Values estimated by a neural network (not first-principles results):

We ran ML-r2SCAN meta-GGA on Cu6Ga4Hf5O15 in P-1 and found that its Young's modulus (Y) is 139 GPa.

When SrMg2Ag2Sn2 in R-3m is calculated with ML-r2SCAN meta-GGA, the Young's modulus (Y) is 70 GPa.

When Sc6MnIn2 in P-62m is calculated with ML-r2SCAN meta-GGA, the Young's modulus (Y) is 95 GPa.

When NiRhCrV in Pmmm is calculated with ML-r2SCAN meta-GGA, the Young's modulus (Y) is 241 GPa.

When Cs2ZnHfS4 in Fddd is calculated with ML-r2SCAN meta-GGA, the Young's modulus (Y) is 19.0 GPa.

When Re2V2Si4N in I4/mmm is calculated with ML-r2SCAN meta-GGA, the Young's modulus (Y) is 382 GPa.

We ran ML-r2SCAN+rVV10 on Ca3Nb4Ge2N6 in C2/m and found that its Young's modulus (Y) is 196 GPa.

We ran ML-r2SCAN meta-GGA on Nb6Ti4C3N2 in P-31m and found that its Young's modulus (Y) is 298 GPa.

We ran ML-r2SCAN+rVV10 on Pd5Te4 in P2 and found that its Young's modulus (Y) is 70 GPa.

We ran ML-r2SCAN+rVV10 on LaSn2Ge4N5 in P21/m and found that its Young's modulus (Y) is 96 GPa.

We ran ML-r2SCAN+U+rVV10 on MnS2O6 in R3 and found that its Young's modulus (Y) is 34.3 GPa.

When PaBiRb2O6 in Fm-3m is calculated with ML-r2SCAN meta-GGA, the Young's modulus (Y) is 186 GPa.

We ran ML-r2SCAN+rVV10 on Pt2TlO3F in P2_1/m and found that its Young's modulus (Y) is 78 GPa.

When Hf2ScN in R3m is calculated with ML-r2SCAN meta-GGA, the Young's modulus (Y) is 192 GPa.

When As18AcZr20N40 in P1 is calculated with ML-r2SCAN meta-GGA, the Young's modulus (Y) is 164 GPa.

When CdMgCa4As2P2 in Imm2 is calculated with ML-r2SCAN+rVV10, the Young's modulus (Y) is 88 GPa.